glassy 34.2La2O3·40.3TiO2·25.5ZrO2 by ML-r2SCAN (remark: a learned potential made the glass) → static dielectric constant 24.4
glassy 46CaO·38ZnO·16SrO by ML-r2SCAN (remark: a learned potential made the glass) → static dielectric constant 13.2
glassy Zr0.71B0.29O1.237N0.412 by ML-r2SCAN (remark: a learned potential made the glass) → static dielectric constant 20.8
glassy 37.9In2O3·41.4SnO2·20.7MgO by ML-r2SCAN (remark: a learned potential made the glass) → static dielectric constant 15.1